Estimates, from a fitted model

Columns: ML-estimated melting point [K]; ML-estimated atomic volume [Å³/atom]; ML-estimated Debye temperature θ_D [kelvin]; ML-estimated rigidity modulus [GPa]; ML-estimated Young's modulus E [GPa]
S$_{2}$O$_{5}$, 246, 16.01, 217, 6.6, 16.3
cubic Ni$_{2}$Ir (Fd$\bar{3}$m), 1785, 12.08, 401, 112, 298
CuI$_{2}$, 649, 32.1, 134, 8.8, 22.9
Ba$_{2}$SbCl, 1479, 39.2, 174, 14.1, 35.5
I$_{4}$Tc, 675, 36.9, 113, 7.8, 19.8
Sc$_{5}$Ge$_{3}$, 2257, 20.0, 427, 67, 164
K$_{0.19}$Cs$_{0.81}$Cl, 886, 35.9, 167, 8.9, 22.6
Cs$_{2}$Zr(SbS$_{3}$)$_{2}$, 1064, 29.6, 194, 14.6, 36.2
ScTl$_{9}$Te$_{6}$, 916, 31.8, 118, 13.7, 35.5
CsCu$_{2}$BrCl$_{2}$, 585, 27.1, 145, 8.2, 21.5
F, 78.0, 15.15, 157, 3.52, 8.9
monoclinic LuBr$_{3}$ (C2/m), 1193, 33.3, 134, 9.0, 23.5
Cs$_{2}$LaCl$_{5}$, 1018, 34.6, 166, 8.5, 22.0
GeSb, 716, 26.3, 218, 23.7, 59
Nb$_{4}$AlCo$_{4}$Se$_{4}$, 1583, 16.17, 313, 55, 148
NiMo3Cd2S2O16, 1039, 14.05, 312, 24.1, 62
Co3PbCl8, 766, 23.4, 185, 10.6, 28.3
LaAg$_{2}$Br$_{5}$, 756, 28.5, 142, 9.7, 25.7
Se$_{7}$Hf$_{3}$, 1685, 24.8, 193, 23.3, 56
NI3, 306, 36.8, 102, 5.3, 13.7
cubic Li$_{2}$KAs (Fm$\bar{3}$m), 1050, 21.8, 317, 17.2, 40.8
BeEr, 1525, 18.86, 299, 43.3, 106
NaCo2S2 (I4/mmm), 1214, 16.41, 303, 26.9, 69
OP, 591, 16.57, 298, 11.4, 27.3